Compound, Space group, Functional, Visible light transmission (VLT) through a 10 nm film [%]
tetragonal ZnPt4Sr2Sb3, P-4m2, ML-r²SCAN, 34.0
Y3GaZn3, Imm2, ML-r²SCAN, 43.0
Ti8In7GaP3Se21, P-42m, ML-r²SCAN, 51.6
monoclinic RhPd3Sb, C2/m, ML-r²SCAN, 23.6
CsZnBi, P63/mmc, ML-r²SCAN+rVV10, 41.5
tetragonal FeIn4Mn3Ba16, I-4m2, ML-r²SCAN+rVV10, 39.1
Sr2AuIn6, P-3m1, ML-r²SCAN, 27.5
orthorhombic CdSc3, Pnma, ML-r²SCAN, 32.7